Machine-learning estimates, not calculations

alpha-quartz SiO2 (P3221), Al on Si's site next to a vacancy of Si | estimated HSE06 | binding energy (positive if they attract) (Fermi level at the valence band's top): 2.44 eV
theta-Al2O3, Se-on-O substitution next to a F-on-O substitution (Se_O–F_O) | ML-predicted HSE06 | binding energy (positive if they attract) (F_O(+1) + Se_O(+2) → F_O–Se_O(+3)): -0.66 eV
c-In2O3, Ta-on-In substitution next to a N-on-O substitution (Ta_In–N_O) | ML-HSE06 (remark: shallow levels aren't counted) | transition level above valence band (+3/+1): 0.94 eV
m-HfO2, Mg-on-Hf substitution next to an Ag-on-Hf substitution (Mg_Hf–Ag_Hf) | surrogate HSE06 | binding energy (positive if they attract) (Ag_Hf(0) + Mg_Hf(+1) → Ag_Hf–Mg_Hf(+1)): 0.86 eV